Provenance: each value below was estimated by a machine-learned model emulating the named method, and none was calculated or measured. Some random noise has been added.

The surrogate r2SCAN+rVV10 functional places the relaxed separation work (lower of the values for leaving the impurity on the film or on the substrate) for the In(101)/CoSi2(110) (fluorite structure) interface after the addition of an amount of Cl equivalent to 0.90 ML (remark: this method has passed no lab check, and failed one on pairs that react) at about 0.7 J/m².
For a system consisting of germanium with an interstitial Pt atom sitting right next to Li on a host lattice site, the surrogate HSE06 binding energy (energy released when two neutral defects form a neutral pair) is 3.4 eV.
At the surrogate HSE06 level, the complex binding energy (sum of the two neutral formation energies minus that of the neutral pair) for the Re-on-Zr substitution directly beside substitutional F on the O site in monoclinic ZrO2 is 3.6 eV.
For an interface holding 1.2e15 atoms/cm² of H between Cu(111) and Nb-ended NbB2(0001) (aluminium diboride structure) (remark: not checked against measurements), the surrogate r2SCAN work of separation (relaxed, with the impurity staying on whichever surface gives the lower energy) is 1.95 J/m2.
For B occupying one Si site at the TaMoN (relaxed from COD 1525430)/SiGe(110) interface (remark: an idealized interface), the surrogate r2SCAN interface segregation energy is about -0.3 eV.
